Estimates for ideal, clean interfaces

| compound | functional | work of separation [J/m²] |
|---|---|---|
| VRh<sub>3</sub>(100) (Pm-3m) on an YB<sub>2</sub>(11-20) (P6/mmm) substrate | ML-r²SCAN+rVV10 | 4.15 |